# A fitted model's guesses (not simulated directly)

[ML-DFT (r2SCAN)] tetragonal CrPt6Au (No. 123) (remark: without LO-TO splitting): top optical phonon = 223 cm⁻¹
[ML-r2SCAN+U] trigonal Ca4Nb2O9 (No. 165) (remark: without LO-TO splitting): top optical phonon = 762 cm⁻¹
[ML-DFT (r2SCAN)] BaB2C2 (I4/mcm) (remark: without LO-TO splitting): top optical phonon = 1220 cm⁻¹
[ML-DFT (r2SCAN)] rhombohedral ZnInO3 (No. 160) (remark: without LO-TO splitting): top optical phonon = 660 cm⁻¹
[ML-DFT (r2SCAN)] tetragonal Ni2AgIn2 (No. 127) (remark: without LO-TO splitting): top optical phonon = 227 cm⁻¹
[ML-r2SCAN+rVV10] KBa2Y2AgS6 (P-1) (remark: without LO-TO splitting): top optical phonon = 291 cm⁻¹
[ML-DFT (r2SCAN)] orthorhombic LaGdAl2O6 (No. 26) (remark: without LO-TO splitting): top optical phonon = 749 cm⁻¹
[ML-DFT (r2SCAN)] hexagonal Ra6InTe2 (No. 189) (remark: without LO-TO splitting): top optical phonon = 108 cm⁻¹
[ML-HSEsol] half-Heusler lithium zinc antimonide (remark: without LO-TO splitting): top optical phonon = 294 cm⁻¹
[ML-r2SCAN+U] CaFeInO4 (Cmcm) (remark: without LO-TO splitting): top optical phonon = 705 cm⁻¹
[ML-hybrid DFT (HSE06)] orthorhombic scandium(III) chromate (No. 60) (remark: without LO-TO splitting): top optical phonon = 1082 cm⁻¹
[ML-hybrid DFT (HSE06)] langasite-type strontium tantalum gallium silicate (remark: without LO-TO splitting): top optical phonon = 1008 cm⁻¹
[ML-DFT (r2SCAN)] Na4LaY3Ti6O20 (I4/mmm) (remark: without LO-TO splitting): top optical phonon = 893 cm⁻¹
[ML-r2SCAN+U] CaMn3(As2O7)2 (P21/c) (remark: without LO-TO splitting): top optical phonon = 922 cm⁻¹
[ML-DFT (r2SCAN)] G-phase Ti6Co16Si7 (remark: without LO-TO splitting): top optical phonon = 485 cm⁻¹
[ML-r2SCAN+U] monoclinic NiZrO3 (No. 14) (remark: without LO-TO splitting): top optical phonon = 705 cm⁻¹
[ML-r2SCAN+rVV10] rhombohedral Sr3Al3P5 (No. 167) (remark: without LO-TO splitting): top optical phonon = 463 cm⁻¹
[ML-hybrid DFT (HSE06)] trigonal BaMgBe2(BO3)2F2 (No. 147) (remark: without LO-TO splitting): top optical phonon = 1273 cm⁻¹
[ML-r2SCAN+U] orthorhombic Fe2CoO3 (No. 59) (remark: without LO-TO splitting): top optical phonon = 554 cm⁻¹
[ML-r2SCAN+U] monoclinic ZnMnFeF6 (No. 15) (remark: without LO-TO splitting): top optical phonon = 480 cm⁻¹
[ML-r2SCAN+U] monoclinic Ti2TeO6 (No. 12) (remark: without LO-TO splitting): top optical phonon = 760 cm⁻¹
[ML-r2SCAN+rVV10] tetragonal FrAl(NH2)4 (No. 85) (remark: without LO-TO splitting): top optical phonon = 3630 cm⁻¹
[ML-DFT (r2SCAN)] trigonal TcAg3As3S2O3 (No. 143) (remark: without LO-TO splitting): top optical phonon = 740 cm⁻¹
[ML-DFT (r2SCAN)] orthorhombic CdSnHgS4 (No. 70) (remark: without LO-TO splitting): top optical phonon = 357 cm⁻¹
[ML-r2SCAN+rVV10] rhombohedral Rb3La3HfS8 (No. 166) (remark: without LO-TO splitting): top optical phonon = 292 cm⁻¹
[ML-DFT (r2SCAN)] cubic Nb3Ga2N (No. 213) (remark: without LO-TO splitting): top optical phonon = 553 cm⁻¹
[ML-r2SCAN+rVV10] Na2Y2HfSe6 (C2/m) (remark: without LO-TO splitting): top optical phonon = 223 cm⁻¹
[ML-r2SCANh] cubic RbBaLuSeO6 (No. 216) (remark: without LO-TO splitting): top optical phonon = 739 cm⁻¹
[ML-PBE0] orthorhombic HoTcO5 (No. 20) (remark: without LO-TO splitting): top optical phonon = 1008 cm⁻¹
[ML-r2SCAN+rVV10] monoclinic BeIn4CoTe8 (No. 11) (remark: without LO-TO splitting): top optical phonon = 464 cm⁻¹
[ML-PBEsol+U] Ni2Sb2W2O13 (C2/m) (remark: without LO-TO splitting): top optical phonon = 907 cm⁻¹
[ML-PBEsol+U] LuRhO3 perovskite (remark: without LO-TO splitting): top optical phonon = 630 cm⁻¹